| compound | space group | case | theory | remark | result |
|---|---|---|---|---|---|
| orthorhombic Ca8P5 | No. 38 | - | ML-r2SCAN meta-GGA | - | formation enthalpy -1.25 eV per atom |
| β-Al1.25In0.5Ga0.25O3/β-Al1.25In0.25Ga0.5O3 on β-Ga2O3(−201) | - | - | an ML model of a dielectric-dependent hybrid+SOC | this method failed a lab check | conduction band offset ΔE_c (positive if lower in β-Al1.25In0.5Ga0.25O3) 0.14 eV |
| melt-quenched amorphous Al-P-Sc-Pb-O (cation ratio Al:P:Sc:Pb = 33:26:23:18) | - | - | ML-r2SCAN with HSE06's shift | a learned potential made the glass; this method failed a lab check | estimated Tauc-plot optical bandgap 4.97 eV |
| orthorhombic Sr6La2Zn12Ge9Au26 | No. 38 | - | ML-DFT (PBEsol) | - | estimated band gap 0.00 eV |
| triclinic Cd30H22N6 | No. 2 | - | ML-r2SCAN+rVV10 | - | estimated band gap 0.00 eV |
| BaSrMg2 | Fm-3m | - | ML-r2SCAN meta-GGA | - | B_0 18.1 GPa |
| amorphous HfO2 on 3C-SiC | - | - | ML-r2SCAN with hybrid band edges | a learned potential made the glass; this method failed a lab check | conduction band offset (HfO2 relative to 3C-SiC) 2.42 eV |
| tetragonal RhCuHf5C2S3 | No. 115 | - | ML-HSE06 hybrid DFT | - | estimated band gap 0.00 eV |
| BaSnOTe | Pnma | (001) surface, from the bulk band edges | ML-HSE06 hybrid DFT | - | valence band maximum below the vacuum level 4.49 eV |
| β-Al1.5In0.5O3–β-AlIn0.25Ga0.75O3 heterointerface on β-Al1.25In0.25Ga0.5O3(001) | - | - | an ML model of a dielectric-dependent hybrid+SOC | this method failed a lab check | valence band offset ΔE_v (positive if lower in β-AlIn0.25Ga0.75O3) -0.09 eV |
| Ca2Pb(PO4)2 | C2/m | - | ML-r2SCAN meta-GGA | - | effective mass of a hole (m*_h) 3.06 m0 |
| tetragonal Sn2OCu2·H2O | No. 77 | - | ML-r2SCAN+rVV10 | - | estimated band gap 0.55 eV |
| largely disordered Al3Zn/a-ZrO2 stack | - | - | ML-r2SCAN meta-GGA | a learned potential made the glass; this method failed a lab check | effective work function 3.61 eV |
| melt-quenched amorphous Si19.7Y16.9Al3.6O38.8N20.9 | - | - | ML-r2SCAN meta-GGA | a learned potential made the glass | energy of formation (E_form) -2.63 eV per atom |
| β-Al0.75In0.5Ga0.75O3–β-Al0.25In0.25Ga1.5O3 heterointerface on β-Al2O3(010) | - | - | an ML model of a dielectric-dependent hybrid+SOC | this method failed a lab check | valence band offset ΔE_v (positive if lower in β-Al0.25In0.25Ga1.5O3) 0.08 eV |
| monoclinic Br5S(001) slab | No. 15 | - | ML-r2SCAN+rVV10 | - | valence band maximum below the vacuum level 6.33 eV |